{"formula": "TaNi2 in contact with GaN (0001)", "xc": "ML-r²SCAN", "interfacial energy σ [J/m^2]": 1.63}